Estimates, from a fitted model

# ML-estimated thermal conductivity [W/(cm K)]; ML-estimated Debye temperature θ_D [kelvins]; ML-estimated Young's modulus [gigapascals]
HfIrSb = 0.075 274 196
EuCo1.7Ni0.3As2 = 0.087 261 105
WS₁.₃₈Se₀.₆₂ = 0.468 256 102
RbCa₀.₉Fe₀.₁F₃ = 0.0202 368 68
Al3AgGeO7 = 0.0327 533 158
Li₂VNO₂ = 0.0397 515 90
ordered AlSe₀.₇₅S₀.₂₅ = 0.060 261 49.0
CuCr₀.₈In₁.₂O₄ = 0.054 446 172
gallane = 0.060 257 19.5
Ta1.01V0.02Se2 = 0.059 200 68
Ag₃NbSe₄ = 0.0099 159 29.0
ZrRuSb = 0.093 277 158
BaHfGa₄S₉ = 0.0079 267 59
Cl₂NaTl = 0.0067 171 24.2
K2PtSe2 = 0.0157 192 40.0
Zn0.95Be0.05O = 0.175 438 123
Al₀.₇In₀.₃Se = 0.0295 202 36.3
TlSbO₂ = 0.0203 181 37.7
TmCd₂Sb₂ = 0.0194 198 64
Y₁.₂Ba₀.₀₆Sr₂.₆₄MoO₇.₃₅ = 0.0205 447 164
KZnClO4 = 0.0120 289 35.3
Sc3Ga5O12 = 0.081 632 243
MnAgH2O5 = 0.0156 260 32.3
Cs₂CdTe₂O₆ = 0.0079 206 44.0
Yb₂Si₂Sn₂Bi₈Te₂₁ = 0.0057 151 43.6
CaLu₂Se₄ = 0.0209 221 69
Rb₅La₂P₃O₁₀ = 0.0119 274 55
KLi₃CoAs₂ = 0.0194 253 39.6
In₀.₀₈Ga₀.₈As₀.₉₂P₀.₂ = 0.0390 321 102
AuS₂Sc = 0.0350 217 62
YSbO = 0.166 270 85
TaCoP = 0.091 424 322